According to ML-DFT-r2SCAN, Ba2SrZn2 (Cmmm) has an RMS Fermi velocity of 3.88 ×10⁵ m/s.
According to ML-r2SCAN+rVV10, SiHg4GeO8 (I-4) has a cohesive energy including spin-orbit coupling of 3.65 eV atom⁻¹.